Predictions of a model fitted to DFT for possibly hypothetical materials (not simulated directly)

Compound; Method; Remark; Valence-band offset (In0.875Ga0.125As minus Al0.125Ga0.875As0.375Sb0.625) [eV]
In0.875Ga0.125As/Al0.125Ga0.875As0.375Sb0.625 on GaSb(001); ML-HSE06 + spin-orbit coupling; this method failed a lab check; -0.4